Task: estimate the ML-HSE06 result for Cs<sub>3</sub>RbV<sub>2</sub>O<sub>7</sub> in P1.
Answer: predicted band gap 5.23 eV

Task: estimate the ML-r2SCAN+rVV10 result for glassy Ge<sub>28</sub>Sb<sub>14</sub>Te<sub>58</sub> (remark: a learned potential made the glass).
Answer: Young's modulus 23.7 GPa

Task: estimate the ML-r2SCAN+rVV10 result for AlGa9Sb5As4P in P4/nmm.
Answer: mean electron effective mass 0.109 m_e

Q: What does ML-r2SCAN+rVV10 give for a neutral Br vacancy in Na2AgBiBr6 in Fm-3m (Br-rich)?
A: The formation energy is 2.43 eV.

Task: estimate the ML-r2SCAN+rVV10 result for the (11-20) surface plane of CdGa<sub>4</sub>As<sub>4</sub>Se in R3m.
Answer: surface energy 0.70 J/m2

Task: estimate the ML-r2SCAN result for La<sub>3</sub>Y<sub>4</sub>Al<sub>2</sub>GaGe<sub>2</sub>Pt<sub>4</sub> in C2/m.
Answer: shear modulus 36.7 GPa

Q: What does ML-r2SCAN+rVV10 give for C4H4N2OS in P21/c?
A: The formation energy is -0.14 eV/atom.

Q: What does ML-r2SCAN+rVV10 give for the TaN(100)/ZrS<sub>2</sub> monolayer junction?
A: The unrelaxed work of separation is 2.10 J/m².

Q: What does ML-r2SCAN give for Cd3MnSe4 in I-42m (remark: without LO-TO splitting)?
A: The highest zone-center phonon frequency is 211 cm-1.

Task: estimate the ML-r2SCAN result for BaSrW<sub>2</sub>O<sub>8</sub> in Cmcm (remark: without LO-TO splitting).
Answer: highest zone-center phonon frequency 943 cm-1

Task: estimate the ML-r2SCAN+rVV10 result for BiTeCl in Pnma (remark: without LO-TO splitting).
Answer: highest zone-center phonon frequency 190 cm-1

Task: estimate the ML-r2SCAN result for BiAuS2 in P212121.
Answer: predicted band gap 1.44 eV

Task: estimate the ML-r2SCAN result for Sr<sub>2</sub>Rh<sub>2</sub>Cu<sub>3</sub> in C2/m.
Answer: bulk modulus 75 GPa

Task: estimate the ML-r2SCAN+rVV10 result for NaCaAs in Cm.
Answer: mean lattice thermal conductivity with one isotope of each element at 300 K by the Boltzmann equation in r2SCAN 2.16 W/(m K)

Task: estimate the ML-r2SCAN result for Cu8Mo7SbO16 in C2/m.
Answer: electronic permittivity by r2SCAN 8.5

Task: estimate the ML-r2SCAN+rVV10 result for D03 Fe<sub>3</sub>Al(110) on top of chalcopyrite AgGaTe<sub>2</sub>(101) (remark: this method failed a lab check).
Answer: work of separation 1.76 J/m²

Q: What does ML-r2SCAN with hybrid band edges give for a-Be<sub>0.9</sub>Si<sub>0.1</sub>O<sub>1.1</sub> on 4H-SiC (remark: a learned potential made the glass; this method failed a lab check)?
A: The electron barrier is 2.18 eV.

Q: What does ML-r2SCAN give for Ba3SrTa4O14 in P-3m1 (remark: without LO-TO splitting)?
A: The highest zone-center phonon frequency is 886 cm-1.

Task: estimate the ML-r2SCAN+rVV10 result for the (103) surface plane of In<sub>2</sub>TeO<sub>2</sub> in I4<sub>1</sub>md.
Answer: ionization energy 5.42 eV

Q: What does ML-r2SCAN give for LuV<sub>30</sub>C<sub>30</sub>H in R-3?
A: The shear modulus is 205 GPa.

Q: What does ML-r2SCAN give for ScRhIrMg in Pmmm?
A: The shear modulus is 75 GPa.

Task: estimate the ML-r2SCAN+rVV10 result for Hf<sub>20</sub>Al<sub>3</sub>Sn<sub>2</sub>C<sub>6</sub>S<sub>4</sub> in R-3m.
Answer: bulk modulus 150 GPa

Q: What does ML-r2SCAN give for HfZrTeAuO5 in P-1?
A: The formation energy is -2.48 eV/atom.

Task: estimate the ML-r2SCAN result for Sb(CoO<sub>3</sub>)(TeO<sub>3</sub>) in P2<sub>1</sub>.
Answer: electronic permittivity by r2SCAN 4.93

Task: estimate the ML-r2SCAN result for MgGa8Al2 in P-1.
Answer: bulk modulus 59 GPa

Task: estimate the ML-r2SCAN result for a neutral Cr-site vacancy in YTi<sub>4</sub>Zn<sub>2</sub>Cr<sub>2</sub>Ag<sub>4</sub> in Amm2 (Cr-rich).
Answer: formation energy 1.16 eV

Q: What does ML-r2SCAN give for MgRu<sub>5</sub>Si<sub>4</sub> in P4/mmm?
A: The plasma frequency is 5.80 eV.

Q: What does ML-r2SCAN give for Zr<sub>7</sub>B<sub>6</sub> in C2/m?
A: The shear modulus is 105 GPa.

Task: estimate the ML-r2SCAN result for amorphous Hf55Ti33Zr12 oxide (remark: a learned potential made the glass).
Answer: static dielectric constant 22.5

Task: estimate the ML-r2SCAN result for Zr<sub>6</sub>Cr<sub>2</sub>PO<sub>4</sub> in R-3m.
Answer: shear modulus 94 GPa

Q: What does ML-r2SCAN give for Ca(BF<sub>4</sub>)F in P2/m?
A: The mean electron effective mass is 0.68 m_e.

Task: estimate the ML-r2SCAN result for CaPb in contact with a-Al<sub>2</sub>O<sub>3</sub> (remark: a learned potential made the glass; this method failed a lab check).
Answer: effective work function 3.35 eV